Values estimated by a neural network for known or invented materials (not simulated directly).

PtCs2TeSe (Imm2) / ML-r2SCAN + spin-orbit coupling / r2SCAN gap with the coupling 1.19 eV